Estimated by a model fitted to DFT

## calcium hexaboride-structured YB6(111) with a Cu3Au(111) overlayer
surrogate r2SCAN+rVV10 results
remark: this method has passed no lab check, and failed one on pairs that react
work of separation: 1.9 J/m²

## Y3TaO7(110) (C2221) with a GaSe(0001) (P63/mmc) overlayer
surrogate r2SCAN+rVV10 results
work of separation: 0.45 J/m²